A machine-learned model estimated all of the following values to approximate the stated functional; they are not calculations or measurements. Some random noise has been added.

This section concerns zirconium substituting for indium neighboring barium substituting for zinc (Zr_In–Ba_Zn) in IGZO (P2/m, #10, atomically ordered alloy), whose association energy (neutral pair from neutral constituents, isolated defects minus complex) in ML-HSE06 is about 0.8 eV.
The ML-HSE06 data give the stepwise interstitial binding energy for one Cu atom in an interstitial position held at the Mg3V complex in α-germanium (remark: all defects neutral) as 2.22 eV.
For the relaxed separation energy per unit area of the Pb (001)-on-FeSi-structured RhSi (110) interface carrying Cl at 8.6 atoms per nm² (remark: this method has passed no lab check, and failed one on pairs that react), ML-r²SCAN+rVV10 yields 0.6 J/m2.
Modelling one Pd atom in an interstitial position attached to a monovacancy with three Te substituted in its first shell in diamond cubic Si (Fd-3m) with ML-HSE06, one finds that the neutral-interstitial binding energy is 1.28 eV.
